| crystal | symmetry | case | theory | remark | result |
|---|---|---|---|---|---|
| GaSrF6 | P2/c | - | ML-DFT (r2SCAN) | - | predicted band gap 0.7 eV |
| OsSr2RbO5 | Immm | N-for-O substitution | ML-r²SCAN with HSE06 band edges | further charges may be stable | transition level above valence band (+1/0) 0.7 eV |
| interface between a-In0.7Nd0.3O1.5 and ML tungsten diselenide | - | - | ML-r²SCAN with hybrid band edges | a learned potential made the glass; this method failed a lab check; 4f levels left out | electron barrier -0.2 eV |
| Nb3Pt on amorphous ZrO2 | - | - | ML-DFT (r2SCAN) | a learned potential made the glass; this method failed a lab check | effective work function 4.0 eV |
| YPbTa3O10TeF2 | P2_12_12_1 | temperature: 300 | ML-DFT (r2SCAN) | - | mean lattice thermal conductivity with one isotope of each element at 300 K by the Boltzmann equation in r2SCAN 1.0 W/(m K) |
| amorphous Te0.84Zr0.16 | - | - | ML-r²SCAN with HSE06's shift | a learned potential made the glass; this method failed a lab check | predicted Tauc gap 0.7 eV |
| ML MoSi2N4 contacted by iridium(100) | - | - | ML-r²SCAN+rVV10 with HSE06 band edges | this method failed a lab check | electron barrier 1.3 eV |
| RuCoZrSc | P4mm | - | ML-DFT (r2SCAN) | - | predicted band gap 0.0 eV |
| LuTlSe2 | R-3m | - | ML-r²SCAN+rVV10 | - | predicted band gap 1.3 eV |
| RhCoFe2 | Fm-3m | - | ML-DFT (r2SCAN) | without LO-TO splitting | top optical phonon 269 cm⁻¹ |
| orthorhombic calcium titanate (100)/orthorhombic PdP2O6(210) stack | - | - | ML-r²SCAN+rVV10 with HSE06 band edges | - | valence offset (film less substrate) -0.3 eV |
| Rh4Al2FeMnO12 | P1 | - | ML-r²SCAN+U and HSE06 | - | electronic permittivity 6.2 |
| CuS2O7 | P-1 | - | ML-DFT (r2SCAN) | without LO-TO splitting | top optical phonon 1332 cm⁻¹ |
| Ni6Hf4Th | Cmcm | - | ML-DFT (r2SCAN) | - | shear modulus 41 GPa |
| Ru2Mg2As | P4/mbm | - | ML-DFT (r2SCAN) | - | bulk modulus 127 GPa |
| tantalum monoboride in contact with silicon(001), with P segregation | - | - | ML-r²SCAN with HSE06 band edges | this method failed a lab check | electron barrier 0.4 eV |
| double-layer MgMoSO6 | - | - | ML-r²SCAN+rVV10 | this method failed a lab check | work of separation 0.43 J/m² |
| TiCr2 in contact with CdZnTe2(001) | - | - | ML-DFT (r2SCAN) | - | interface energy 0.7 J/m² |
| NbIr3 on GaSb(110) | - | - | ML-r²SCAN with HSE06 band edges | this method failed a lab check | electron barrier 0.3 eV |
| Al2Ba3Ge3 | Cmcm | (010) surface plane | ML-DFT (r2SCAN) | - | work function 2.0 eV |
| crystalline Zr3ScN4/a-HfO2 gate stack | - | - | ML-DFT (r2SCAN) | a learned potential made the glass | unrelaxed work of separation 2.2 J/m² |
| Zn in Rh at 900 K | - | - | ML-DFT (r2SCAN) | - | free energy of segregation to grain boundaries -0.2 eV |
| V5W2Ir | I4/mmm | (301) surface | ML-BEEF-vdW, on RPBE's structures | - | adsorption energy of O by BEEF-vdW -2.4 eV |
| inverse perovskite potassium auride oxide (110)/orthorhombic ruthenium diantimonide (010) stack | - | - | ML-r²SCAN+rVV10 with HSE06 band edges | - | valence offset (film less substrate) 0.1 eV |